Predictions of a model fitted to DFT (not first-principles results).

an ML model of a dielectric-dependent hybrid + SOC gives β-Al1.25In0.25Ga0.5O3/β-Al0.5Ga1.5O3 on β-Al0.75Ga1.25O3(001) (remark: this method failed a lab check) an electron barrier from the first layer into the second of -0.24 eV.
an ML model of a dielectric-dependent hybrid + SOC gives the β-Al0.5In0.25Ga1.25O3/β-Ga1.25Al0.75O3 interface (substrate: β-AlIn0.25Ga0.75O3(001)) (remark: this method failed a lab check) an electron barrier from the first layer into the second of 0.47 eV.